Output of a DFT surrogate for materials that may not exist.

Compound	Symmetry	System	Functional	Remark	Result
YScIn2Pd2	C2	-	ML-DFT-r2SCAN	-	mean imaginary part of the interband dielectric function from 800 to 2500 nm 29.2
YZr2Co2	P4/mbm	-	ML-DFT-r2SCAN	probably metallic, and in good metals electrons carry most of the heat	minimal lattice thermal conductivity (k_min) 0.670 W/m-K
Ti3TaCu12	P4/mmm	-	ML-DFT-r2SCAN	-	N(E_F) 0.62 per eV per atom
SrNiF5	P212121	-	ML-r2SCAN+U and HSE06	-	energy harvesting figure of merit in the optimum orientation 0.24 GPa
CaZr2O2	R-3m	(0001) surface	ML-DFT-r2SCAN	-	tensile surface stress τ averaged over in-plane directions -0.01 N/m
ZnNiGeTe3	P21/m	-	ML-r2SCAN+rVV10	-	worst-axis resistivity scaling figure of merit ρ_0 × λ 97 ×10⁻¹⁶ Ω m²
Cs2K3Y3SnGe4	Pnma	-	ML-DFT-r2SCAN	-	cell volume per atom 35.4 Å3/atom
Hf5NbSi4	P4/m	-	ML-DFT-r2SCAN	-	cell volume per atom 17.5 Å3/atom
LiScO2	R-3m	-	ML-r2SCAN shifted to the HSE06 gap	-	ordinary-ray index of refraction at a wavelength of 589 nm 1.95
Ni6AsSe2	I4mm	-	ML-DFT-r2SCAN	-	reflectance at 650 nm 61.5 %
YPd3Cu2	P6/mmm	-	ML-DFT-r2SCAN	-	root-mean-square Fermi velocity 5.78 ×10⁵ m/s
cubic ZrV2O7	Pa-3	-	ML-DFT-r2SCAN	-	atomisation energy per atom 6.39 eV per atom